formula  theory  remark  result
AlAs/AlxGa1−xP (x = 0.5625) heterojunction grown on GaAs(110)  ML-HSE06 with spin–orbit coupling  this method failed a lab check  conduction band discontinuity ΔE_c (positive if higher in Al0.5625Ga0.4375P) -0.09 eV
InAs0.8125P0.1875/CdSe on GaSb(001)  ML-HSE06 with spin–orbit coupling  this method failed a lab check  conduction band discontinuity ΔE_c (positive if higher in CdSe) 0.22 eV
In0.125Ga0.875As0.75Sb0.25/GaP0.375Sb0.625 on InP(110)  ML-HSE06 with spin–orbit coupling  this method failed a lab check  conduction band discontinuity ΔE_c (positive if higher in GaP0.375Sb0.625) 0.50 eV
MgxZn1−xO (x = 0.25)/GaN heterojunction grown on GaN(10−10)  ML-HSE06 with spin–orbit coupling  this method failed a lab check  conduction band discontinuity ΔE_c (positive if higher in GaN) 0.03 eV
InP/Al0.0625Ga0.9375As0.6875Sb0.3125 heterojunction grown on InP(001)  ML-HSE06 with spin–orbit coupling  this method failed a lab check  conduction band discontinuity ΔE_c (positive if higher in Al0.0625Ga0.9375As0.6875Sb0.3125) 0.06 eV
In0.125Ga0.875As0.125Sb0.875/GaSb on AlAs0.375Sb0.625(110)  ML-HSE06 with spin–orbit coupling  this method failed a lab check  conduction band discontinuity ΔE_c (positive if higher in GaSb) 0.16 eV
Sn1−xPbx (x = 0.96875)/AlAs1−xPx (x = 0.6875) heterojunction grown on GaAs0.5P0.5(110)  ML-HSE06 with spin–orbit coupling  this method failed a lab check  conduction band discontinuity ΔE_c (positive if higher in AlAs0.3125P0.6875) 0.54 eV
Zn0.9375Cd0.0625S0.375Te0.625/In0.5625Ga0.4375As0.625P0.375 heterojunction grown on InP(001)  ML-HSE06 with spin–orbit coupling  this method failed a lab check  conduction band discontinuity ΔE_c (positive if higher in In0.5625Ga0.4375As0.625P0.375) -0.71 eV
In0.125Al0.875As/Al0.125Ga0.875As0.8125P0.1875 on In0.625Ga0.375P(001)  ML-HSE06 with spin–orbit coupling  this method failed a lab check  conduction band discontinuity ΔE_c (positive if higher in Al0.125Ga0.875As0.8125P0.1875) -0.11 eV
AlAs0.5P0.375Sb0.125/In0.375Al0.5Ga0.125P heterojunction grown on GaAs(001)  ML-HSE06 with spin–orbit coupling  this method failed a lab check  conduction band discontinuity ΔE_c (positive if higher in In0.375Al0.5Ga0.125P) 0.11 eV
Zn0.0625Cd0.9375Te/Hg0.375Cd0.625S0.25Te0.75 on CdTe(001)  ML-HSE06 with spin–orbit coupling  this method failed a lab check  conduction band discontinuity ΔE_c (positive if higher in Hg0.375Cd0.625S0.25Te0.75) -0.69 eV
In0.0625Al0.4375Ga0.5P/GaAs1−xSbx (x = 0.4375) heterojunction grown on GaAs(001)  ML-HSE06 with spin–orbit coupling  this method failed a lab check  conduction band discontinuity ΔE_c (positive if higher in GaAs0.5625Sb0.4375) 0.20 eV